Machine-learning estimates for materials that may not exist (not first-principles results):

Fm-3m VN(100) on Fddd Ag2SO4(011) | ML-r2SCAN+rVV10 with HSE06 band edges (remark: this method failed a lab check) | n-type barrier height 0.69 eV
P6₃/mmc Nb₄AlC₃(0001) deposited on P4/nmm ThOS(001), fit 2 | ML-r2SCAN+rVV10 with HSE06 band edges (remark: this method failed a lab check) | n-type barrier height -0.33 eV
Pm3̄m ScPt₃(100) deposited on F4̄3m CdSe(100) | ML-r2SCAN+rVV10 with HSE06 band edges (remark: this method failed a lab check) | n-type barrier height 0.44 eV
Im-3m Nb(100) on R-3m CaGa2As2(11-20) | ML-r2SCAN+rVV10 with HSE06 band edges (remark: this method failed a lab check) | n-type barrier height 0.77 eV
R32 Ni₃Se₂(011̄2) deposited on P4mm PbTiO₃(100) | ML-r2SCAN+rVV10 with HSE06 band edges (remark: this method failed a lab check) | n-type barrier height 1.43 eV
P3̄m1 ZrTe₂(0001) deposited on C2/c Y₂SiO₅(201̄) | ML-r2SCAN+rVV10 with HSE06 band edges (remark: this method failed a lab check) | n-type barrier height 4.09 eV
P6₃/mmc NiAs(101̄0) deposited on Pnma NaMgF₃(010) | ML-r2SCAN+rVV10 with HSE06 band edges (remark: this method failed a lab check) | n-type barrier height 4.69 eV
P63/mmc La(0001) on Fd-3m ZnAl2S4(111) | ML-r2SCAN+rVV10 with HSE06 band edges (remark: this method failed a lab check) | n-type barrier height 0.52 eV
Fd3̄m TiW(100) [bcc (100)] deposited on Fd3̄m C(100), fit 2 | ML-r2SCAN+rVV10 with HSE06 band edges (remark: this method failed a lab check) | n-type barrier height 4.15 eV
Fm3̄m Pt(100) deposited on F4̄3m AlSb(110) | ML-r2SCAN+rVV10 with HSE06 band edges (remark: this method failed a lab check) | n-type barrier height 0.97 eV
I4₁md NbAs(001) deposited on P3₁21 BiPO₄(101̄0) | ML-r2SCAN+rVV10 with HSE06 band edges (remark: this method failed a lab check) | n-type barrier height 2.07 eV
Im3̄m Ta(110) deposited on I4/mmm Bi₂O₂Se(101) | ML-r2SCAN+rVV10 with HSE06 band edges (remark: this method failed a lab check) | n-type barrier height -0.73 eV
Fm3̄m NiSi₂(110) deposited on R3̄m RbLuSe₂(0001) | ML-r2SCAN+rVV10 with HSE06 band edges (remark: this method failed a lab check) | n-type barrier height 2.63 eV
P4/mmm MnPt(101) deposited on R3̄c TeO₃(0001) | ML-r2SCAN+rVV10 with HSE06 band edges (remark: this method failed a lab check) | n-type barrier height -0.02 eV
Pnma PtSi(101) on Pm-3m LaAlO3(110) | ML-r2SCAN+rVV10 with HSE06 band edges (remark: this method failed a lab check) | n-type barrier height 1.26 eV
Fm3̄m Ag(111) deposited on P4/nmm ThOTe(001) | ML-r2SCAN+rVV10 with HSE06 band edges (remark: this method failed a lab check) | n-type barrier height -0.30 eV
P6̄m2 MoP(101̄0) deposited on Pca2₁ ZrO₂(100) | ML-r2SCAN+rVV10 with HSE06 band edges (remark: this method failed a lab check) | n-type barrier height 1.56 eV
Pnma PtGe(011) deposited on C2/m As₂Te₃(201) | ML-r2SCAN+rVV10 with HSE06 band edges (remark: this method failed a lab check) | n-type barrier height 0.13 eV
Fm3̄m TiN(100) deposited on C2/c SrAl₄O₇(110), fit 2 | ML-r2SCAN+rVV10 with HSE06 band edges (remark: this method failed a lab check) | n-type barrier height 1.35 eV
F4̄3m NiMnSb(111) deposited on R3̄ ZnTiO₃(0001) | ML-r2SCAN+rVV10 with HSE06 band edges (remark: this method failed a lab check) | n-type barrier height 1.00 eV
Im3̄m W(100) deposited on Pnnm RuSb₂(010) | ML-r2SCAN+rVV10 with HSE06 band edges (remark: this method failed a lab check) | n-type barrier height -0.05 eV
I4/mcm Ta₂B(101) deposited on P3₁21 BaZnO₂(101̄2), fit 2 | ML-r2SCAN+rVV10 with HSE06 band edges (remark: this method failed a lab check) | n-type barrier height 0.64 eV
Pm3̄m MgPd(111) deposited on P4mm BaTiO₃(100) | ML-r2SCAN+rVV10 with HSE06 band edges (remark: this method failed a lab check) | n-type barrier height 0.04 eV
I4/mmm In(101) on Pnma Sr2Si(100), fit 3 | ML-r2SCAN+rVV10 with HSE06 band edges (remark: this method failed a lab check) | n-type barrier height 0.30 eV
Pm3̄m LaSn₃(100) deposited on Fm3̄m K₂O(110) | ML-r2SCAN+rVV10 with HSE06 band edges (remark: this method failed a lab check) | n-type barrier height 0.68 eV
I4/mmm TiAl₃(101) deposited on P6₃mc ZnS(0001)B [4H polytype], fit 2 | ML-r2SCAN+rVV10 with HSE06 band edges (remark: this method failed a lab check) | n-type barrier height 1.29 eV
Im-3m Mo(100) on Pnma GeSe(100), fit 3 | ML-r2SCAN+rVV10 with HSE06 band edges (remark: this method failed a lab check) | n-type barrier height 0.33 eV
Pmmn Cu₃Ge(100) deposited on I4̄2d MgGeAs₂(001) | ML-r2SCAN+rVV10 with HSE06 band edges (remark: this method failed a lab check) | n-type barrier height 0.99 eV
R3̄m PtTe(0001) deposited on P6₃mc AlN(0001)A, fit 3 | ML-r2SCAN+rVV10 with HSE06 band edges (remark: this method failed a lab check) | n-type barrier height 2.58 eV
I4/mmm ZrH₂(101) deposited on P6₃/mmc InGaO₃(101̄2) | ML-r2SCAN+rVV10 with HSE06 band edges (remark: this method failed a lab check) | n-type barrier height -0.29 eV
Pm3̄m NdZn(100) deposited on F4̄3m AlSb(110) | ML-r2SCAN+rVV10 with HSE06 band edges (remark: this method failed a lab check; 4f levels left out) | n-type barrier height 0.84 eV
I4/mmm ZrH₂(101) deposited on Fm3̄m SrSe(100) | ML-r2SCAN+rVV10 with HSE06 band edges (remark: this method failed a lab check) | n-type barrier height 0.61 eV